Estimates from a network trained on simulations (not simulated directly)

[ML-r²SCAN] Hf3Sn on top of HfO2 (remark: a learned potential made the glass): unrelaxed work of separation = 2.83 J/m²
[ML-r²SCAN] SiHf on top of HfO2 (remark: a learned potential made the glass): unrelaxed work of separation = 2.48 J/m²
[ML-r²SCAN] crystalline NbScN2 on top of Al2O3 (remark: a learned potential made the glass): unrelaxed work of separation = 1.51 J/m²
[ML-r²SCAN] crystalline HfTi on top of HfO2 (remark: a learned potential made the glass): unrelaxed work of separation = 4.27 J/m²
[ML-r²SCAN] crystalline Hf3YN4 on amorphous SiO2 (remark: a learned potential made the glass): unrelaxed work of separation = 1.13 J/m²
[ML-r²SCAN] Ir3Mn on top of ZrO2 (remark: a learned potential made the glass): unrelaxed work of separation = 2.07 J/m²
[ML-r²SCAN] crystalline MoNbN2 on top of ZrO2, interfacial oxygen 2 nm⁻² (remark: a learned potential made the glass): unrelaxed work of separation = 3.71 J/m²
[ML-r²SCAN] Sc3Bi on top of HfO2 (remark: a learned potential made the glass): unrelaxed work of separation = 3.13 J/m²
[ML-r²SCAN] MnPt on top of SiO2 (remark: a learned potential made the glass): unrelaxed work of separation = 0.81 J/m²
[ML-r²SCAN] largely disordered ScTc on top of ZrO2 (remark: a learned potential made the glass): unrelaxed work of separation = 4.89 J/m²
[ML-r²SCAN] Sr3Ag on top of Al2O3 (remark: a learned potential made the glass): unrelaxed work of separation = 2.33 J/m²
[ML-r²SCAN] BiPb on amorphous SiO2 (remark: a learned potential made the glass): unrelaxed work of separation = 0.04 J/m²
[ML-r²SCAN] largely disordered Pb3Pt on top of Al2O3 (remark: a learned potential made the glass): unrelaxed work of separation = 0.35 J/m²
[ML-r²SCAN] Hf3Pd on top of HfO2 (remark: a learned potential made the glass): unrelaxed work of separation = 3.70 J/m²
[ML-r²SCAN] Mo3Pb on top of SiO2 (remark: a learned potential made the glass): unrelaxed work of separation = 0.17 J/m²
[ML-r²SCAN] HfSb on top of ZrO2 (remark: a learned potential made the glass): unrelaxed work of separation = 1.90 J/m²
[ML-r²SCAN] Re3Pb on top of ZrO2 (remark: a learned potential made the glass): unrelaxed work of separation = 0.25 J/m²
[ML-r²SCAN] InIr on top of HfO2, interfacial oxygen 4.5 nm⁻² (remark: a learned potential made the glass): unrelaxed work of separation = 2.62 J/m²
[ML-r²SCAN] Pd3Hf on top of HfO2 (remark: a learned potential made the glass): unrelaxed work of separation = 1.91 J/m²
[ML-r²SCAN] In3Zr on top of SiO2 (remark: a learned potential made the glass): unrelaxed work of separation = 0.13 J/m²
[ML-r²SCAN] YTa on top of Al2O3 (remark: a learned potential made the glass): unrelaxed work of separation = 3.41 J/m²
[ML-r²SCAN] Al3Sr on amorphous ZrO2 (remark: a learned potential made the glass): unrelaxed work of separation = 1.96 J/m²
[ML-r²SCAN] crystalline Rh3Ir on top of HfO2 (remark: a learned potential made the glass): unrelaxed work of separation = 1.38 J/m²
[ML-r²SCAN] TaW on top of Al2O3 (remark: a learned potential made the glass): unrelaxed work of separation = 2.92 J/m²